Formula & Symmetry & Case & Functional & Remark & Result \\
\hline
TaNiVS4 & Imma, No. 74 & (1 1 0) surface & ML-r2SCAN+rVV10 & - & work function φ 5.10 eV \\
a-Ta0.74Si0.22Zr0.04O2.37 & - & - & ML-r2SCAN with HSE06's shift & a learned potential made the glass; this method failed a lab check & estimated Tauc gap energy E_T 4.83 eV \\